crystal; space group; case; theory; heat of solution ΔH_sol from the pure element [eV]
Bi; I41/amd; dilute Co solute; ML-r2SCAN; 1.67
Cr; Fm-3m; dilute Ti solute; ML-r2SCAN; 0.35